SrIr2Zn2 [I4/mmm] was studied in ML-r²SCAN, where its shear modulus μ equals 36.2 GPa.
Cs3RbH4 [I4/mmm] was studied in ML-r²SCAN, where its electron band mass equals 0.53 m_0.
the Sc-Ir compound Sc₆Ir₅ [#71] was studied in ML-r²SCAN, where its ΔEf equals -1.02 eV atom⁻¹.
Within ML-r²SCAN, the Zr-Cu-Ga compound ZrCuGa [#189] is found to have a ħω_p of 1.83 eV.
Within ML-r²SCAN, Sc₅SiAs₄ [#87] is found to have an intrinsic resistivity at 300 K of 22.9 uOhm cm.
amorphous Ge27Si10Se63 was studied in ML-r²SCAN+D3 (remark: a learned potential made the glass), where its estimated gap without tail states equals 1.75 eV.
the Ir(001)/rock salt-structured LiF(110) interface was studied in ML-r²SCAN+rVV10 with HSE06 band edges, where its Schottky barrier height for electrons equals 6.36 eV.
Within an ML model of a dielectric-dependent hybrid + SOC, BiAlO₃/CaTiO₃ on a (001) BiLuO₃ substrate (remark: this method failed a lab check) is found to have a conduction band discontinuity ΔEc (positive if higher in the second layer) of 0.46 eV.
An Al substitutional on Zn in Zn₃In₂Se₆ (zinc indium selenide) [#146] was studied in ML-HSE (remark: further charges may be stable), where its (0/+) defect level above the top of the valence band equals 1.85 eV.
amorphous Sb52Ta29Ti11Y8 oxynitride with 28% N was studied in an ML model of a learned potential, where its volumetric mass density equals 5.88 g/cm^3.
barium in aluminum at 700 K was studied in ML-r²SCAN, where its grain boundary segregation free energy equals -2.22 eV.
Within ML-r²SCAN, YMn₄Ge₆ (yttrium manganese germanide) [#121] is found to have a ħω_p of 1.47 eV.
Within ML-r²SCAN, a-Si₀.₆₉Al₀.₁₈Sr₀.₁₃OxNy (N/(N+O) = 0.13) (remark: a learned potential made the glass) is found to have an estimated bandgap with tail states of 3.85 eV.
AlGaN₂(0001̄) with a Ni₂B overlayer was studied in ML-r²SCAN, where its specific interfacial energy equals 2.29 J/m2.
Within ML-HSE06 + SOC, ZnCdTe (Zn content 6.25%)/MgTe on a (001) Al₀.₅₆₂₅Ga₀.₄₃₇₅Sb substrate (remark: this method failed a lab check) is found to have a conduction band discontinuity ΔEc (positive if higher in the second layer) of 0.95 eV.
Within ML-r²SCAN, the Ba-Cu-Ru compound BaCuRu₂ [#166] is found to have a ħω_p of 3.73 eV.
Na2FeSnS4 [I-42m] (at 300 K) was studied in ML-r²SCAN, where its monoisotopic lattice thermal conductivity equals 1.74 W/m-K.
amorphous Hf59Ga23In18 oxide was studied in ML-r²SCAN+rVV10 (remark: a learned potential made the glass), where its volumetric mass density equals 8.14 g/cm^3.
Y₂TiSnO₆ (yttrium titanium tin oxide) [#12] was studied in ML-r²SCAN+rVV10, where its shear modulus μ equals 51 GPa.
Within ML-r²SCAN+U, the neutral O vacancy in FeAl₅Ga₃As₈O₃₂(AsO₄) [#5] (in the oxygen-rich limit) is found to have an E_f of 2.67 eV.
Within ML-r²SCAN, SrCa₂La₆O₁₂ (strontium calcium lanthanum oxide) [#26] is found to have a B0 of 106 GPa.
amorphous Ti56La27Si17 oxide was studied in ML-r²SCAN+rVV10 (remark: a learned potential made the glass), where its formation energy equals -3.42 eV atom⁻¹.
Within ML-r²SCAN+rVV10, non-crystalline La2O3-doped SiO2 (5.3 mol% La2O3) (remark: a learned potential made the glass) is found to have a formation energy of -3.05 eV atom⁻¹.
Within ML-r²SCAN+rVV10, a-Sc₀.₈₂B₀.₁₈OxNy (N/(N+O) = 0.3) (remark: a learned potential made the glass) is found to have a formation energy of -2.96 eV atom⁻¹.
Within ML-r²SCAN, 4H-SiC(0001) with a NbIr overlayer is found to have a specific interfacial energy of 1.08 J/m2.
PbGeO₃/PbSnO₃ on a (001) AgSbO₃ substrate was studied in an ML model of a dielectric-dependent hybrid + SOC (remark: this method failed a lab check), where its conduction band discontinuity ΔEc (positive if higher in the second layer) equals 2.04 eV.
Within ML-r²SCAN, the (0001) surface of La-Y-Ni compound LaY₂Ni₆ [#191] is found to have a surface energy σ of 1.56 J/m2.
AlAs0.9375Sb0.0625/Hg0.1875Cd0.8125Se on GaSb(110) was studied in ML-HSE06 + SOC (remark: this method failed a lab check), where its conduction band discontinuity ΔEc (positive if higher in the second layer) equals -0.81 eV.
P42/nmc Zn3P2(001) on Fm-3m RbBr(100), fit 2 was studied in ML-r²SCAN+rVV10 with HSE06 band edges, where its valence band discontinuity ΔEv (positive if higher in the film) equals 3.77 eV.
Within ML-GGA-PBEsol, CaYMgN₂ (calcium yttrium magnesium nitride) [#102] is found to have a ΔEf of -1.09 eV atom⁻¹.
Ni on Cu's site in La3CuSiS7 [P63] (in the growth that favours it most) was studied in ML-r²SCAN with HSE06 band edges (remark: further charges may be stable), where its formation energy with the Fermi level at midgap equals 0.32 eV.
Within ML-r²SCAN+rVV10 with HSE06 band edges, a film of CuInO₂(112̄0) on BaMg₂P₂(0001) is found to have a valence band discontinuity ΔEv (positive if higher in the film) of -0.57 eV.